Output of a DFT surrogate for real and hypothetical materials.

Sr3O2(AsO4) (Cmc21) was studied in ML-r2SCAN shifted to the HSE06 gap, where its ideal solar conversion efficiency of a 0.5 micron thick PV cell without phonon-assisted absorption equals 18.1 %.
Within ML-r2SCAN+rVV10 shifted to the HSE06 gap, NaH5C3Br2N2O6 (Pccm) is found to have an ideal solar conversion efficiency of a 0.5 micron thick PV cell without phonon-assisted absorption of 0.0 %.
Within ML-r2SCAN+rVV10 shifted to the HSE06 gap, C12H12Au2N2O10 (P-1) is found to have an ideal solar conversion efficiency of a 0.5 micron thick PV cell without phonon-assisted absorption of 0.8 %.
Ga2CaPaTe4 (P2/m) was studied in ML-r2SCAN+rVV10 shifted to the HSE06 gap, where its ideal solar conversion efficiency of a 0.5 micron thick PV cell without phonon-assisted absorption equals 17.0 %.
Within ML-r2SCAN shifted to the HSE06 gap+SOC, LaScPd2BiSb (P-4m2) is found to have an ideal solar conversion efficiency of a 0.5 micron thick PV cell without phonon-assisted absorption of 3.0 %.
Within ML-r2SCAN+rVV10 shifted to the HSE06 gap, C8H10Ag2N6O4S (C2/c) is found to have an ideal solar conversion efficiency of a 0.5 micron thick PV cell without phonon-assisted absorption of 0.8 %.
FeSb3(PS4)6 (R3) was studied in ML-r2SCAN+U shifted to the HSE06 gap, where its ideal solar conversion efficiency of a 0.5 micron thick PV cell without phonon-assisted absorption equals 24.3 %.
Within ML-r2SCAN+rVV10 shifted to the HSE06 gap, NH4K5Zn4Zr5S17 (I-4m2) is found to have an ideal solar conversion efficiency of a 0.5 micron thick PV cell without phonon-assisted absorption of 5.4 %.